tetragonal Y₃Ta₉Mn₂Co₂ (P4/mmm, tetragonal) was studied in ML-r2SCAN, where its predicted energy gap equals 0.00 eV.

Within ML-r2SCAN, monoclinic Al₃CuP₂W₂O₁₄ (P2₁/c, monoclinic) is found to have a conduction-band effective mass of 5.0 m₀.

Within ML-r2SCAN+rVV10, the point defect Vac_Cu (q = 0) in orthorhombic Rb₂CuCoCl₄ (Fddd, orthorhombic) (Cu-rich growth conditions) is found to have a defect formation energy of 0.07 eV.

A neutral O vacancy in PdVO4 (I41md) (O-rich) was studied in ML-r2SCAN, where its defect formation energy equals 1.57 eV.

triclinic Ge₁₀H₉AgF₃N₃O₃Te (P1̄, triclinic) was studied in ML-r2SCAN+rVV10, where its ΔHf equals -0.66 eV/atom.

TiGa3 on In2AsP(110) was studied in ML-r2SCAN, where its interfacial energy per unit area (γ_int) equals 0.98 J m-2.

Within ML-r2SCAN+U and HSE06, orthorhombic CsNaMnAs₂O₆ (Cmc2₁, orthorhombic) is found to have a static dielectric constant κ of 7.2.

The (110) surface of SrYPd2 (P4/mmm) was studied in ML-r2SCAN, where its work function equals 2.78 eV.

a (0001)-oriented trigonal Sc₂Ti₁₁In₂Pd₁₂ surface (P3̄m1, trigonal) was studied in ML-r2SCAN, where its work function equals 4.34 eV.

Within ML-r2SCAN, a (100)-oriented orthorhombic Ti₃Al₂Sn surface (Cmmm, orthorhombic) is found to have an E_surf of 1.55 J m-2.

Within ML-r2SCAN+U, V2CrSnS2F9 (P21) (remark: without LO-TO splitting) is found to have a highest Γ-point phonon frequency of 637 1/cm.

triclinic C₁₄H₁₇N₃ (P1̄, triclinic) was studied in ML-r2SCAN, where its static dielectric constant κ equals 3.85.

Within ML-r2SCAN, tetragonal Ba₃Sn₄Sb (I4/mcm, tetragonal) is found to have a predicted energy gap of 0.00 eV.

Within ML-r2SCAN+rVV10, triclinic BiIrSbO₇ (P1̄, triclinic) is found to have a predicted energy gap of 0.08 eV.

the In₀.₈₁₂₅Ga₀.₁₈₇₅As₀.₆₈₇₅Sb₀.₃₁₂₅/GaSb interface, coherently strained to (110)-oriented InAs was studied in ML-HSE06 + SOC (remark: this method failed a lab check), where its band offset CBM(GaSb) − CBM(In₀.₈₁₂₅Ga₀.₁₈₇₅As₀.₆₈₇₅Sb₀.₃₁₂₅) equals 0.79 eV.

a-Ti₀.₅₄Zr₀.₂₆Al₀.₂Ox was studied in ML-r2SCAN+rVV10 (remark: a learned potential made the glass), where its formation energy equals -3.39 eV/atom.

orthorhombic CsIn₂Br₃ (Pmc2₁, orthorhombic) was studied in ML-r2SCAN+rVV10, where its shear modulus of elasticity equals 5.8 GPa.

the Ag₂SiO₃ (001)/SnO₂ (110) interface was studied in ML-r2SCAN+rVV10 with HSE06 band edges, where its band offset VBM(Ag₂SiO₃) − VBM(SnO₂) equals 1.55 eV.

a-Si₀.₈₆Ta₀.₁Y₀.₀₄Ox was studied in an ML model of a learned potential, where its mass density equals 2.78 g/cm³.

Within ML-HSE06, triclinic ordered In₂Zr₀.₇₅Ti₁.₂₅O₇ (P1, triclinic) is found to have a predicted energy gap of 4.26 eV.

Within an ML model of the study of a defect (r2SCAN+rVV10, against HSE06's band edges), the point defect As_Mo in orthorhombic Mo₂SiS₆ (Cmm2, orthorhombic) (remark: further charges may be stable) is found to have a defect formation energy E_f (EF at midgap, most favorable chemical potentials) of 2.11 eV.

Within ML-r2SCAN with HSE06 band edges, the MgY/Si (111) contact, with segregated As (remark: this method failed a lab check) is found to have an electron injection barrier of 0.30 eV.

V2Ru3Be (Pmmm) was studied in ML-r2SCAN, where its bulk modulus equals 264 GPa.

NbPtSe4 (Cm) was studied in ML-r2SCAN+rVV10, where its ΔHf equals -0.67 eV/atom.

The silver–mercury anti-site defect pair in tetragonal Ag₂HgSnS₄ (I4̄2m, tetragonal) (charge: 0) was studied in ML-r2SCAN, where its close anti-site pair energy equals 0.15 eV.

Within ML-r2SCAN+U+rVV10, monoclinic Nd₂W₄O₁₅ (P2₁/c, monoclinic) is found to have a ΔHf of -2.63 eV/atom.

Within ML-r2SCAN, a (111)-oriented tetragonal La₃Hf₃Al₃CoCu₃ surface (P4̄m2, tetragonal) is found to have a work function of 3.31 eV.

a (010)-oriented orthorhombic PdZn₅ surface (Pmmn, orthorhombic) was studied in ML-r2SCAN, where its work function equals 4.47 eV.

Within ML-r2SCAN+rVV10 with HSE06 band edges, Pnma NiGe(101) on R-3m Bi2Te2Se(0001) (remark: this method failed a lab check) is found to have an electron injection barrier of -0.69 eV.

Within ML-r2SCAN, the palladium–platinum anti-site defect pair in tetragonal NdPtPd₅ (P4/mmm, tetragonal) (charge: 0) is found to have a close anti-site pair energy of 0.10 eV.

amorphous As75La25 oxide was studied in ML-r2SCAN (remark: a learned potential made the glass), where its formation energy equals -2.27 eV/atom.

Within ML-r2SCAN+D3, amorphous Ga19Ge24Se45O12 (remark: a learned potential made the glass) is found to have a formation energy of -0.52 eV/atom.